Surrogate-model predictions for possibly hypothetical materials

Task: estimate the ML-r2SCAN result for zirconia with a Pt3La overlayer, with 4.5 interfacial O atoms per nm² (remark: a learned potential made the glass; this method failed a lab check).
Answer: effective work function 4.71 eV

Task: estimate the ML-r2SCAN+rVV10 result for rhombohedral CsGa(SeO4)2 in R-3.
Answer: hole mass 5.8 m_e

Q: What does ML-r2SCAN+rVV10 give for triclinic CaMn2Ag16Te2Se9 in P-1?
A: The mean electron mass is 0.143 electron masses.

Q: What does ML-HSE06 give for tetragonal C20H20AgF6N4Sb in I-4?
A: The predicted band gap is 4.06 eV.

Q: What does ML-r2SCAN+rVV10 give for amorphous Zn44Sn12Se44 (remark: a learned potential made the glass)?
A: The formation energy is -0.54 eV/atom.

Task: estimate the ML-r2SCAN+rVV10 result for trigonal RbYMgBr6 in P-31c.
Answer: mean electron mass 4.4 electron masses

Q: What does ML-r2SCAN give for Co75Fe9Si16 glass (remark: a learned potential made the glass)?
A: The formation energy is -0.04 eV/atom.

Task: estimate the ML-HSE06 result for a Cu antisite on the Sr site (Cu_Sr) in tetragonal SrCu2O2 in I4_1/amd (remark: further charges may be stable).
Answer: transition level above valence band (0/-1) 0.27 eV

Task: estimate the ML-HSE06 result for an Al-on-Be substitution (Al_Be) in tetragonal MgBeSn2As4 in I-4 (remark: further charges may be stable).
Answer: transition level above valence band (+1/0) 1.27 eV

Task: estimate the ML-r2SCAN result for rhombohedral Sc3ZrCu4 in R-3m.
Answer: predicted band gap 0.00 eV

Task: estimate the ML-r2SCAN result for CuZn2InSe4 in I-42m (at 300 K).
Answer: isotopically pure lattice thermal conductivity 8.8 W/(m K)

Q: What does ML-r2SCAN give for the (24-1) surface of Ba15CuS4F24 in Cm?
A: The surface energy is 0.42 J/m².

Q: What does an ML model of a dielectric-dependent hybrid + SOC give for β-Al0.5In0.25Ga1.25O3/β-Y1.5Ga0.5O3 on β-AlGaO3(−201) (remark: this method failed a lab check)?
A: The hole barrier from the first layer into the second is 0.18 eV.

Q: What does ML-r2SCAN give for orthorhombic Ba5SrCa12La5Te in Cmmm?
A: The plasma frequency is 1.25 eV.

Task: estimate the ML-r2SCAN+rVV10 result for BL PtBr4 (remark: this method failed a lab check).
Answer: work of separation 0.235 J/m²

Task: estimate the ML-r2SCAN result for NaLiMn2H6 in P21212.
Answer: bulk modulus 47.9 GPa

Task: estimate the ML-r2SCAN+rVV10 result for TiAl-terminated antiperovskite-type Ti3AlC(111) covered by nickel monoaluminide (110) (remark: this method failed a lab check).
Answer: work of separation 4.02 J/m²

Q: What does ML-r2SCAN+rVV10 give for monoclinic MgF2·2H2O in C2/m?
A: The energy of formation is -2.00 eV per atom.

Task: estimate the ML-r2SCAN with HSE06 band edges result for HfNi2Ga on InP(001) (remark: this method failed a lab check).
Answer: electron barrier 0.25 eV

Q: What does ML-r2SCAN give for Y5Sn3 on Si(001)?
A: The interface energy is 0.24 J/m².

Task: estimate the ML-r2SCAN result for orthorhombic SrNiLi2 in Cmcm.
Answer: bulk modulus 25.8 GPa

Task: estimate the ML-r2SCAN+rVV10 result for amorphous As20Te62Se18 (remark: a learned potential made the glass).
Answer: Young's modulus 18.0 GPa

Q: What does ML-r2SCAN+rVV10 with HSE06 band edges give for monolayer Bi2Te3 on CuZn(110) (remark: this method failed a lab check)?
A: The electron barrier is -0.78 eV.

Task: estimate the ML-r2SCAN with HSE06 band edges result for ZrPt3 on a c-BN(110) substrate (remark: this method failed a lab check).
Answer: electron barrier 2.96 eV

Q: What does ML-HSE06 + SOC give for an AlAs1−xSbx (x = 0.0625)/In0.25Al0.75As0.8125P0.1875 heterostructure grown on GaAs(001) (remark: this method failed a lab check)?
A: The hole barrier from the first layer into the second is 0.03 eV.

Q: What does ML-HSE06 give for orthorhombic Sr2Pd4Sn3 in Cmce?
A: The predicted band gap is 0.00 eV.

Q: What does ML-HSE06 give for monoclinic Ag3PS3 in C2/c?
A: The predicted band gap is 2.42 eV.

Q: What does ML-r2SCAN+rVV10 give for amorphous (SiO2)0.824(Ta2O5)0.176 (remark: a learned potential made the glass)?
A: The density is 3.85 g/cm³.

Task: estimate the ML-r2SCAN+rVV10 with HSE06 band edges result for cubic iron rhodium (110) on cubic ErAuSn(100) (remark: this method failed a lab check; 4f levels left out).
Answer: electron barrier 0.16 eV

Task: estimate the ML-r2SCAN result for HfZrAs2S2 in Imm2.
Answer: shear modulus 75 GPa

Task: estimate the ML model of a dielectric-dependent hybrid + SOC result for a lanthanum yttrium oxide/KTaxNb1−xO3 (x = 0.25) heterostructure grown on BaSnO3(001) (remark: this method failed a lab check).
Answer: electron barrier from the first layer into the second -3.68 eV

Q: What does ML-r2SCAN give for monoclinic RbSr2NpO6 in P2_1/c?
A: The hole mass is 4.5 m_e.